# Surrogate-model predictions for possibly hypothetical materials

[ML-HSE06 with spin–orbit coupling] junction between InxGa1−xN (x = 0.375) and AlxGa1−xN (x = 0.125), strained to GaN (0001) (remark: this method failed a lab check): valence band offset Ev(In0.375Ga0.625N) − Ev(Al0.125Ga0.875N) = 0.51 eV
[ML-r²SCAN+rVV10] amorphous In60Sn28Ga12 oxide (remark: a learned potential made the glass): elastic modulus = 115 GPa
[ML-DFT-r2SCAN] 85.2Al2O3·14.8HfO2 glass (remark: a learned potential made the glass): DC dielectric constant = 9.4
[ML-r²SCAN+rVV10] P63/mmc Ru(10-10)/P4/nmm NdSF(001) stack (remark: this method failed a lab check): ideal work of separation = 2.14 J/m2
[ML-DFT-r2SCAN] SiSnO3 (R-3, No. 148), (10-11) face: VBM depth below vacuum = 5.73 eV
[ML-DFT-r2SCAN] Pt2Ti2N (P-3m1, No. 164), neutral N vacancy, nitrogen-rich environment: defect formation energy = 3.20 eV
[ML-RPBE] AlMg2La3 (P-3m1, No. 164), (01-11) face: E_ads of CH3 (RPBE) = 0.25 eV
[an ML model of a dielectric-dependent hybrid with spin–orbit coupling] junction between β-AlInxGa1−xO3 (x = 0.5) and β-(AlxGa1−x)2O3 (x = 0.375), strained to β-AlIn0.5Ga0.5O3 (001) (remark: this method failed a lab check): valence band offset Ev(β-AlIn0.5Ga0.5O3) − Ev(β-Al0.75Ga1.25O3) = 0.01 eV